{"formula": "Ba18Bi6IrO11", "sg": "Cmm2", "xc": "ML-DFT (r2SCAN)", "mh [m₀]": 1.37}
{"formula": "glassy Se58S18Si15Ge9", "xc": "an ML model of a learned potential", "ρ [g/cm3]": 3.15}
{"formula": "LiBa2AlGe2(2 1 1) surface", "sg": "Ibam", "xc": "ML-r2SCAN+rVV10", "work function [eV]": 2.73}
{"formula": "Y2S3O12", "sg": "Pbcn", "case": "Nb(Y), in the growth limit that most favours this defect", "xc": "ML-r2SCAN with HSE06 band edges", "remark": "further charges may be stable", "energy of defect formation with the Fermi level at the gap centre [eV]": 1.75}
{"formula": "glassy MgO-doped B2O3 (13.1 mol% MgO)", "xc": "ML-r2SCAN+rVV10", "remark": "a learned potential made the glass", "formation energy relative to the pure elements [eV atom⁻¹]": -2.58}
{"formula": "Na2F3", "sg": "Imm2", "xc": "ML-r2SCAN+U", "enthalpy of formation [eV atom⁻¹]": -2.37}
{"formula": "potassium tantalate/strontium hafnate heterojunction, coherently strained to (001)-oriented LaAlO3", "xc": "an ML model of a dielectric-dependent hybrid + spin-orbit coupling", "remark": "this method failed a lab check", "valence band discontinuity ΔEv (positive if higher in KTaO3) [eV]": -0.01}
{"formula": "Ta3Si", "sg": "R-3m", "xc": "ML-DFT (r2SCAN)", "plasma energy [eV]": 2.96}
{"formula": "glassy Al50S26Te24", "xc": "ML-r2SCAN+rVV10", "remark": "a learned potential made the glass", "ρ [g/cm3]": 3.63}
{"formula": "Ba2CuMo2F14", "sg": "C2/c", "xc": "ML-hybrid DFT (HSE06)", "high-frequency dielectric constant": 2.44}
{"formula": "Zn0.8125Mg0.1875S/In0.8125Al0.1875Sb heterojunction, coherently strained to (0001)-oriented Al0.9375Ga0.0625N", "xc": "ML-HSE06 + spin-orbit coupling", "remark": "this method failed a lab check", "conduction band discontinuity ΔEc (positive if higher in Al0.1875In0.8125Sb) [eV]": -0.73}
{"formula": "KZn3Si2As3P3", "sg": "P-1", "xc": "ML-r2SCAN+rVV10", "average linear thermal expansion coefficient at 300 K [×10⁻⁶ K⁻¹]": 10.7}
{"formula": "HgSbSe", "sg": "P2_1/c", "xc": "ML-DFT (r2SCAN)", "static εr": 23.3}
{"formula": "ScNb13N", "sg": "P4/mmm", "case": "neutral N vacancy, N-rich", "xc": "ML-DFT (r2SCAN)", "ΔEf [eV]": 3.59}
{"formula": "LaBiHfO6", "sg": "P312", "xc": "ML-DFT (r2SCAN)", "mh [m₀]": 4.4}
{"formula": "amorphous SiO2–HfO2 dielectric stack incorporating a layer of V–Be–O with cation fractions of 75% V and 25% Be", "xc": "ML-DFT (r2SCAN)", "remark": "a learned potential made the glass; this method failed a lab check; the HfO2 is largely crystalline", "shift in threshold voltage [V]": -0.088}